Surrogate-model predictions for materials that may not exist

ML-r²SCAN+rVV10 with HSE06 band edges run on yttrium scandate (110)/magnesium fluoride (101) stack, lattice match 3 finished: conduction offset (film less substrate) = -0.09 eV
ML-r²SCAN+rVV10 with HSE06 band edges run on barium dititanate (10-1)/CsS (101) stack, lattice match 2 finished: conduction offset (film less substrate) = -0.95 eV
ML-r²SCAN+rVV10 with HSE06 band edges run on cobalt aluminate (110)/cubic lanthanum aluminate (110) stack finished: conduction offset (film less substrate) = 1.46 eV
ML-r²SCAN+rVV10 with HSE06 band edges run on cesium chloride (110)/yttrium indium oxide (10-10) stack finished: conduction offset (film less substrate) = 2.05 eV
ML-r²SCAN+rVV10 with HSE06 band edges run on dysprosium chloride (010)/germanium monosulfide (100) stack (remark: 4f levels left out) finished: conduction offset (film less substrate) = -0.28 eV
ML-r²SCAN+rVV10 with HSE06 band edges run on rubidium oxide (111)/TbNiSb (100) stack (remark: 4f levels left out) finished: conduction offset (film less substrate) = 1.02 eV
ML-r²SCAN+rVV10 with HSE06 band edges run on R-3m RbSmS2(11-20) on Pna21 CdP2(110) (remark: 4f levels left out) finished: conduction offset (film less substrate) = -0.21 eV
ML-r²SCAN+rVV10 with HSE06 band edges run on trigonal lanthanum oxide (0001)/antimony telluride (0001) stack finished: conduction offset (film less substrate) = 3.49 eV